Estimated by a model fitted to DFT

| Crystal | Theory | Remark | Work of separation [J/m2] |
|---|---|---|---|
| P6_3/mmc InGaO3(11-20) grown on I-42d MgGeP2(001) | ML-estimated r2SCAN+rVV10 | - | 1.77 |
| Im-3m Mo(100) on P-3m1 ZrS2(0001) | ML-estimated r2SCAN+rVV10 | this method failed a lab check: work of separation | 2.42 |
| P-42_1c Pd4Se(110) grown on F-43m ErNiSb(110) | ML-estimated r2SCAN+rVV10 | this method failed a lab check: work of separation | 3.09 |
| P4_2/nmc HfO2(001) grown on Pm-3m K3OI(110) | ML-estimated r2SCAN+rVV10 | - | 0.36 |
| Nb(110) on MgB-ended MgB2(10−14) (aluminium diboride structure) | ML-estimated r2SCAN+rVV10 | this method has passed no lab check, and failed one on pairs that react | 3.2 |
| Sr(111)/CeO2(111) (fluorite structure) interface | ML-estimated r2SCAN+rVV10 | this method failed a lab check: a work of adhesion's change between two substrates | 1.94 |
| Os(0001)/GeO2(101) (rutile structure) interface | ML-estimated r2SCAN+rVV10 | this method failed a lab check: a work of adhesion's change between two substrates | 1.91 |
| P6_3/mmc AgAlO2(11-20) grown on I-42d AgAlS2(110) | ML-estimated r2SCAN+rVV10 | - | 1.02 |
| P-4m2 AlInP2(112) [zincblende (110)] grown on P2_1/c Ca3WO6(10-1) | ML-estimated r2SCAN+rVV10 | - | 1.51 |
| Pnma Ni3B(001) grown on P6/mmm ThIr5(10-10) | ML-estimated r2SCAN+rVV10 | - | 4.61 |
| Fm-3m Pt(111) grown on Pbcm PbO(100) | ML-estimated r2SCAN+rVV10 | this method failed a lab check: work of separation | 1.11 |
| I4/mmm Gd2BiO2(101) grown on P-6m2 MoP(10-10) | ML-estimated r2SCAN+rVV10 | - | 1.31 |